Wherever a method is named below, the value is a machine-learned estimate of what it would give, not a calculation or measurement. Some random noise has been added.

Based on ML-estimated HSE06, the binding energy (positive if they attract) (between neutral defects) for Cl on Ge's site next to interstitial F in diamond-cubic Ge (Fd-3m) is estimated at about 1.6 eV.
The ML-estimated r2SCAN number for the interface segregation energy of Hf at an interstitial site located at the Si(100)/Hf3Ge2 boundary (remark: an idealized interface) is about -2.8 eV.
For a system consisting of an extra Zn atom between lattice sites held at a vacancy whose nearest neighbours include two Bi in elemental silicon, the ML-estimated HSE06 sequential binding energy (energy with which the preformed neutral cluster holds one further neutral interstitial) is 3.78 eV.
In ML-estimated r2SCAN, the solute segregation energy (energy with the dopant at its preferred interface site less that with it in the semiconductor) associated with Te substituting for Si at the interface of Ni2Si on SiGe(100) (remark: an idealized interface) is -2.4 eV.
According to ML-estimated HSE06, the binding energy (positive if they attract) (between neutral defects) for La on Ga's site next to interstitial O in zinc-blende GaSb (F-43m) equals 1.74 eV.
For Ta(110) deposited over C at a coverage of 0.42 ML on MoSi-terminated Mo3Si(001) (remark: this method has passed no lab check, and failed one on pairs that react), the separation energy per unit area (after relaxation, impurity kept on the side that minimizes the energy) at the ML-estimated r2SCAN+rVV10 level of theory is 3.94 J m-2.
The ML-estimated r2SCAN+rVV10 functional places the work of separation (relaxed, with the impurity staying on whichever surface gives the lower energy) for the Mg(0001)/YSi(010) interface with 1.18 ML of B (remark: this method has passed no lab check, and failed one on pairs that react) at about 1.7 J m-2.
